Estimated by a model fitted to DFT

Crystal  Space group  Case  Method  Migration barrier [eV]
SiC  F-43m  Cu migration by the vacancy mechanism, 3C, on C's site, paired with a vacancy of C, charge +1  ML-predicted r2SCAN meta-GGA  4.43
tetragonal zirconia  No. 137  diffusion of interstitial S, tetragonal, charge state -2  ML-estimated r2SCAN meta-GGA  1.31